Approximate values: calculated results with some random noise added.

For a system consisting of a Σ3 twist (110) grain boundary in W with O for its tight atom, the approximate r²SCAN segregation energy per defect is -1.34 eV.
For F migration by the vacancy mechanism in Ga2O3 (C2/m, β-phase, on O's site, paired with a vacancy of O, charge +3) (remark: The guest and the vacancy have formal charges of one sign, so they may repel, and be kept together only by the definition), approximate r²SCAN gives the Em (3D, upper bound) as 3.13 eV.
For a bilayer with BiOCl on top of CdI₂, the approximate r2SCAN+rVV10 with HSE06 band edges barrier height for electrons going from CdI₂ to BiOCl is -0.6 eV.
The approximate HSE06 value of the segregation energy from bulk Si for Sn substituting for Ge or Si at the Ge/Si(110) heterointerface (1.59×10¹⁴ per cm²) is 0.02 eV.
Our approximate r²SCAN estimate of the maximum E_saddle among steps that move the dopant for C migration by the vacancy mechanism in Al2O3 (C2/m, θ-phase, on O's site, paired with a vacancy of O, charge -2) (remark: At the highest saddle the closed shell isn't the lowest electronic state) is about 3.1 eV.
Modelling Si in place of Al or In at the interface of In0.5Al0.5As on InP(001) (0.72×10¹⁴ per cm²) with approximate r²SCAN, one finds that the segregation energy E_seg from the InP interior is 0.0 eV.
For Hg0.375Zn0.625S0.3125Se0.6875/InP on InP(110), the barrier height for holes going from Hg₀.₃₇₅Zn₀.₆₂₅S₀.₃₁₂₅Se₀.₆₈₇₅ to InP at the approximate HSE06+SOC level of theory is 0.0 eV.
With approximate r²SCAN, the ΔE_seg (deepest site) for Al alloyed with Sb (T = 400 K) is -0.74 eV.
The approximate HSE06+SOC functional places the barrier height for electrons going from GaAs to In₀.₅Al₀.₅P for the GaAs/Al₀.₅In₀.₅P interface, pseudomorphic on GaAs(110) at 0.28 eV.
For a system consisting of the As-doped a-Ti₀.₃₃Si₀.₆₇/Si contact (sample 1, dopant on Si site 1 in plane 2, with 4 Si neighbors), the approximate r2SCAN (Ansatz, unrelaxed) segregation energy relative to the bulk is about -0.60 eV.
If approximate HSE06 is used for the fluorine–vacancy pair moving on the oxygen sublattice in β-gallium oxide (singly positive), the resulting maximum E_saddle among steps that move the dopant is about 3.53 eV.
In the case of the complex formed by a nitrogen atom occupying an arsenic lattice site and the arsenic vacancy in ZB gallium arsenide (remark: N_As–v_As can rearrange into a lower defect), the metastable (0/-) charge transition level above the VBM from approximate r²SCAN is 0.8 eV.
The predicted pairing energy (neutral defects, energy released on pairing) for Na on Sr's site next to Na on Sr's site in tetragonal SrTiO3 (I4/mcm) (remark: sensitive to the host's soft mode; the perfect host can distort, which the reference lacks; the host may rearrange around Na_Sr–Na_Sr(0)), using approximate HSE06, is 1.24 eV.
This section concerns the complex formed by a boron-on-nitrogen antisite and a carbon atom occupying a nitrogen lattice site in hexagonal boron nitride, whose (0/-) charge transition level above the VBM in approximate HSE06 is about 3.40 eV.
The segregation energy E_seg from the GaAs interior obtained with approximate r²SCAN for the AlAs/GaAs(001) heterojunction with an interfacial P_As defect (0.78×10¹⁴ per cm²) is about -0.11 eV.
Approximate r2SCAN+rVV10 with HSE06 band edges puts the barrier height for holes going from GaSe to CF for a bilayer with CF on top of GaSe (remark: this method failed a lab check: barrier for holes) at about 2.27 eV.
